Compound  Symmetry  Case  Theory  Remark  Transition level ε(0/−1) measured from the VBM [eV]
Ga3AlO6  P-1  substitutional Cl on the O site (ClO)  ML-HSE06  further charges may be stable  4.6
BaZn(BO3)F  P-6  N on O's site  ML-HSE06  further charges may be stable  2.6
CaAgScTe3  P21/m  substitutional Li on the Ca site (LiCa)  ML-HSE06  further charges may be stable  0.0
Mg2GeS3  P-3m1  S vacancy  ML-HSE06  further charges may be stable  1.6